Values estimated by a neural network for materials that may not exist:

[ML-r2SCAN+rVV10] CePa₃Hg₂₁Se₃₆ (space group No. 26): average linear thermal expansion coefficient at room temperature = 8.6 ppm/K
[ML-r2SCAN, quasi-harmonic to first order] Ge₂NbN₄ (space group No. 194): direction-averaged linear expansion coefficient αL(300 K) computed with the r2SCAN functional = 6.2 ppm/K
[ML-r2SCAN, quasi-harmonic to first order] V₂MnSi₆ (space group No. 21): direction-averaged linear expansion coefficient αL(300 K) computed with the r2SCAN functional = 8.5 ppm/K
[ML-r2SCAN meta-GGA] MoB (space group No. 141): average linear thermal expansion coefficient at room temperature = 5.5 ppm/K
[ML-r2SCAN, quasi-harmonic to first order] FeMn₇ (space group No. 225): direction-averaged linear expansion coefficient αL(300 K) computed with the r2SCAN functional = 15.1 ppm/K
[ML-r2SCAN, quasi-harmonic to first order] Ca6Mg3NbPbO13 (space group P-1): direction-averaged linear expansion coefficient αL(300 K) computed with the r2SCAN functional = 11.7 ppm/K
[ML-r2SCAN meta-GGA] Zn₂MoSO₆ (space group No. 161): average linear thermal expansion coefficient at room temperature = 6.9 ppm/K
[ML-r2SCAN meta-GGA] In3SnO6 (space group R3): average linear thermal expansion coefficient at room temperature = 9.9 ppm/K
[ML-r2SCAN, quasi-harmonic to first order] BaSr₂GaFe₂Ni₂ (space group No. 63): direction-averaged linear expansion coefficient αL(300 K) computed with the r2SCAN functional = 15.4 ppm/K
[ML-r2SCAN meta-GGA] CaZn₂(BO₃)₂ (space group No. 19): average linear thermal expansion coefficient at room temperature = 5.9 ppm/K
[ML-r2SCAN, quasi-harmonic to first order] Y₉Cu₁₆Ni₃Ge₈ (space group No. 194): direction-averaged linear expansion coefficient αL(300 K) computed with the r2SCAN functional = 13.6 ppm/K
[ML-r2SCAN, quasi-harmonic to first order] V₄W₅ (space group No. 12): direction-averaged linear expansion coefficient αL(300 K) computed with the r2SCAN functional = 5.5 ppm/K
[ML-r2SCAN, quasi-harmonic to first order] Lu₂Co₇N₉ (space group No. 148): direction-averaged linear expansion coefficient αL(300 K) computed with the r2SCAN functional = 6.3 ppm/K
[ML-r2SCAN, quasi-harmonic to first order] C14H12BNO8 (space group P-1): direction-averaged linear expansion coefficient αL(300 K) computed with the r2SCAN functional = 20.2 ppm/K
[ML-r2SCAN meta-GGA] HfGa6NiPt2 (space group I4mm): average linear thermal expansion coefficient at room temperature = 11.8 ppm/K
[ML-r2SCAN, quasi-harmonic to first order] YZr₄Sc₃Ge₈ (space group No. 162): direction-averaged linear expansion coefficient αL(300 K) computed with the r2SCAN functional = 10.5 ppm/K